These calculated values have been blurred a little, so none is exact

Within approximate HSE06, the molybdenum–phosphorus complex (Mo$_{\mathrm{W}}$–P$_{\mathrm{Se}}$) in 2H-WSe$_2$ is found to have a binding energy for Mo$_{\mathrm{W}}$ (q = 0) + P$_{\mathrm{Se}}$ (q = 0) → (Mo$_{\mathrm{W}}$-P$_{\mathrm{Se}}$) (q = 0) (energy released on pairing) of -0.27 eV.
Within approximate HSE06, Cl on O's site next to Nb on Zr's site in monoclinic ZrO2 [P21/c] is found to have a binding energy for neutral pair from neutral constituents (energy released on pairing) of 0.85 eV.
C on O's site next to S on O's site in monoclinic HfO2 [P21/c] was studied in approximate HSE06 (remark: a level of C_O–S_O may be missing), where its binding energy for C$_{\mathrm{O}}$ (q = 0) + S$_{\mathrm{O}}$ (q = 0) → (C$_{\mathrm{O}}$-S$_{\mathrm{O}}$) (q = 0) (energy released on pairing) equals 2.5 eV.
Gold hopping between interstitial positions in Si$_2$N$_2$O [#36] (orthorhombic, q = -1) was studied in approximate HSE06, where its migration energy barrier along the [0 0 1] direction equals 0.23 eV.
Br migration by the interstitial mechanism in Sc2O3 [Ia-3] (bixbyite, charge -1) was studied in approximate r2SCAN (remark: In r2SCAN a form with the displaced host atom further from the guest, or the host further rearranged, lies up to 1.2 eV below the lowest compact form), where its three-dimensional migration energy equals 1.29 eV.
The fluorine–magnesium complex (F$_{\mathrm{O}}$–Mg$_{\mathrm{Al}}$) in alpha-Al$_2$O$_3$ [#167] was studied in approximate HSE06, where its binding energy for Fermi energy at mid-gap (energy released on pairing) equals 0.88 eV.
The aluminum–silicon complex (Al$_{\mathrm{C}}$–Si$_{\mathrm{C}}$) in cubic diamond (C) was studied in approximate HSE06, where its binding energy for Al$_{\mathrm{C}}$ (q = +1) + Si$_{\mathrm{C}}$ (q = 0) → (Al$_{\mathrm{C}}$-Si$_{\mathrm{C}}$) (q = +1) (energy released on pairing) equals 1.45 eV.
In on Zn's site next to interstitial H in wurtzite ZnO [P63mc] was studied in approximate HSE06, where its binding energy for In$_{\mathrm{Zn}}$ (q = +1) + H$_{\mathrm{i}}$ (q = +1) + 2 e⁻ → (In$_{\mathrm{Zn}}$-H$_{\mathrm{i}}$) (q = 0) (energy released on pairing) equals -0.44 eV.
Within approximate HSE06, aluminum-site silicon (Si$_{\mathrm{Al}}$) in AlN is found to have a (1−/1+) CTL above the VBM of 5.67 eV.
La migration by the interstitial mechanism in SiC [P63mc] (4H, charge +3) was studied in approximate r2SCAN, where its energy barrier for migration within the (0 0 1) plane equals 2.09 eV.
The tin–fluorine complex (Sn$_{\mathrm{Ga}}$–F$_{\mathrm{i}}$) in GaN was studied in approximate HSE06 (remark: F_i can rearrange into a lower defect), where its binding energy for Fermi energy at the conduction band edge (energy released on pairing) equals 0.66 eV.
Al on Si's site next to interstitial K in α-quartz SiO2 [P3221] was studied in approximate HSE06, where its binding energy for neutral pair from neutral constituents (energy released on pairing) equals 7.38 eV.